# Properties predicted by machine learning for known or invented materials

When amorphous Zr50Hf42Ta8 oxide is calculated with ML-r2SCAN+rVV10 (remark: a learned potential made the glass), the elastic modulus (E) is 140 GPa. We ran ML-r2SCAN on rhombohedral AgRu7 in R-3 and found that its bulk modulus K is 275 GPa. We ran ML-r2SCAN on a neutral missing Co atom in triclinic Fe2Co13 in P-1 (Co-rich) and found that its defect formation enthalpy ΔHf is 1.7 eV. We ran ML-r2SCAN on a Nb3Rh/a-Al2O3 stack (remark: a learned potential made the glass) and found that its unrelaxed W_sep is 2.6 J m-2. We ran ML-PBEsol with spin–orbit coupling on orthorhombic Cu3Sn in Pmmn and found that its ρ(300 K) is 6 uOhm cm. When a ScAl3/AlSb(001) Schottky contact is calculated with ML-r2SCAN with HSE06 band edges (remark: this method failed a lab check), the Schottky barrier height for electrons is 0.8 eV. When monoclinic HfZr5 in P2 is calculated with ML-r2SCAN, the bulk modulus K is 97 GPa. When the triclinic SrCa(TiO3)2(10-2) surface in P-1 (from the bulk band edges) is calculated with ML-HSE06, the ionization energy is 7.2 eV.